# Approximate values from a learned model for real and hypothetical materials

1. Cr(110) deposited on Si3N4(0001) (α-silicon nitride structure): ML-r2SCAN+rVV10 with HSE06 band edges n-type Schottky barrier 3.67 eV
2. tetragonal BeAgHgRhF8 in No. 119: ML-DFT (r2SCAN) m_h* 11.3 m0
3. Cu(111)/1L ZrS2 junction: ML-r2SCAN+rVV10 work of adhesion W_adh for rigid separation 1.16 J m⁻²
4. Rh2AuC in R-3m: ML-DFT (r2SCAN) plasma frequency 5.62 eV